Machine-learning estimates for real and hypothetical materials (not calculations):

According to ML-r2SCAN+rVV10, Si27.3Hf6O66.7 glass (remark: a learned potential made the glass) has a Young's modulus E of 69 GPa.